Surrogate-model predictions

Q: What does ML-predicted hybrid DFT (HSE06) give for a C(Al)-Si(Al) pair in theta-Al2O3?
A: The pair binding energy for (C(Al)-Si(Al))^{1-} from C(Al)^{2-} + Si(Al)^{1+} (positive if bound) is 1.49 eV.

Task: estimate the ML-DFT (r2SCAN) result for vacancy-mediated C diffusion on the O sublattice in monoclinic HfO2 (q = -2).
Answer: migration barrier 3.12 eV